Rough figures, taken from calculations and perturbed at random

approximate HSE06 gives the 1NN complex of Mg substituting for Al with Si occupying one Al site in sapphire (Al2O3) a ε(0/-2) measured down from the conduction band edge of 0.82 eV.
approximate HSE06 gives a nearest-neighbor pair of Sr in place of one Hf atom and a Ca atom occupying a Hf site in monoclinic HfO2 (P21/c) (remark: the host may rearrange around Ca_Hf–Sr_Hf(0); the host may rearrange around Ca_Hf–Sr_Hf(-1)) an energy of the 0/-1 transition below the conduction band bottom of 4.88 eV.